Neural-network predictions for possibly hypothetical materials

With ML-HSE06, we obtain for LaCoAs in P-6m2 a predicted band gap of 0.00 eV.

With ML-r²SCAN, we obtain for CrFe6 in C2/m, #12 a bulk modulus of 163 GPa.

With ML-r2SCAN+rVV10, we obtain for Cd (10-10)/1L ZrNCl an unrelaxed separation energy per unit area of 0.29 J m-2.

With ML-r²SCAN, we obtain for N13Nb2SiTi12 in P4/m, #83 a bulk modulus of 288 GPa.

Calculations on a (001)-oriented surface of yttrium monoaluminate in Imma, #74 with ML-r²SCAN yield an ionization potential of 6.63 eV.

Calculations on a substitutional Ta impurity at the Zr site in O5S2Tb2Zr2 in I4/mmm, #139 (growth conditions most conducive to defect formation) with ML-r2SCAN with HSE06 band edges (remark: further charges may be stable) yield a formation energy for EF in the middle of the band gap of 0.33 eV.

With ML-r²SCAN, we obtain for Dy3IO4 in P-1, #2 a static dielectric constant κ of 13.3.

With ML-HSE06 with spin–orbit coupling, we obtain for In0.5Al0.125Ga0.375As0.125Sb0.875/Ga0.875Al0.125As0.125Sb0.875 on In0.5Al0.125Ga0.375As0.125Sb0.875(001) (remark: this method failed a lab check) a conduction band lineup (Ga0.875Al0.125As0.125Sb0.875 measured from In0.5Al0.125Ga0.375As0.125Sb0.875) of 0.03 eV.

Calculations on a (021)-oriented surface of Bi8In7Mg8O32Sb in C2/m, #12 with ML-r²SCAN yield an ionization potential of 4.62 eV.

With ML-r²SCAN, we obtain for Mn5Nb5Si3Pb3 in Cc a predicted band gap of 0.00 eV.

Calculations on In0.5625Al0.4375Sb/In0.375Al0.625As0.3125Sb0.6875 on GaSb(001) with ML-HSE06 with spin–orbit coupling (remark: this method failed a lab check) yield a conduction band lineup (In0.375Al0.625As0.3125Sb0.6875 measured from In0.5625Al0.4375Sb) of -0.10 eV.

With ML-r²SCAN, we obtain for Sn2TeSeS2 in C2 a bulk modulus of 16.5 GPa.